Surrogate-model predictions

crystal; space group; system; method; result
fluorite-type NiSi2; -; S_Si-V_Si pair; ML-r2SCAN; migration barrier 1.51 eV
AlAs; F-43m; Si_As + V_As complex with charge -2, zinc-blende; estimated r2SCAN; migration barrier 2.74 eV
3C-SiC; -; Mn(Si) diffusing via V(Si) with charge +2; ML-estimated r2SCAN; energy barrier for diffusion (excluding formation) 5.78 eV
CaF2; -; mobile interstitial Pd with charge 0, fluorite-type; ML-estimated HSE06; kinetic barrier to long-range diffusion 0.81 eV
Al2O3; R-3c; Zn migration by the interstitial mechanism, corundum, charge 0; estimated r2SCAN; energy barrier for diffusion (excluding formation) 1.44 eV
rhombohedral LaAlO3; -; Br(i) [+1]; estimated r2SCAN; migration barrier 1.55 eV
HfO2; -; Mn_int(0), monoclinic; surrogate r2SCAN; migration energy 2.68 eV
MgO; -; +3 state of Mn_int, rock-salt; ML-predicted r2SCAN; migration barrier 0.9 eV
Ga2O3; -; Mo atom at an interstitial site in charge state +3, β-phase; surrogate r2SCAN; kinetic barrier to long-range diffusion 1.46 eV
zinc-blende ZnTe; -; As_Te with a neighbouring V_Te in the -1 charge state; estimated r2SCAN; migration barrier 2.05 eV
GaSb; F-43m; mobile interstitial Cd with charge +2, zinc-blende; estimated r2SCAN; long-range migration barrier 0.48 eV
Si2N2O; -; As(N) diffusing via V(N) with charge -1, orthorhombic; ML-r2SCAN; migration barrier 4.43 eV
bulk hexagonal BN; -; interstitial Cr atom [0]; surrogate r2SCAN; kinetic barrier to long-range diffusion 0.34 eV
wurtzite GaN; -; interstitial Ru atoms carrying total charge +3; estimated r2SCAN; migration energy 1.96 eV
Sc2O3; Ia-3; vacancy-mediated C_O (V_O partner) in the -2 charge state, bixbyite; ML-HSE06; kinetic barrier to long-range diffusion 3.09 eV
rutile SnO2; -; Ge atom at an interstitial site [+2]; surrogate HSE06; diffusion barrier 1.05 eV